bilayer Ta2CuSe4 / ML-r2SCAN+rVV10 (remark: this method failed a lab check) / separation work 0.390 J/m^2
double-layer InSeBr / ML-r2SCAN+rVV10 (remark: this method failed a lab check) / separation work 0.204 J/m^2
bilayer Na2Ti(OH)6 / ML-r2SCAN+rVV10 (remark: this method failed a lab check) / separation work 0.490 J/m^2
double-layer TiTeS / ML-r2SCAN+rVV10 (remark: this method failed a lab check) / separation work 0.319 J/m^2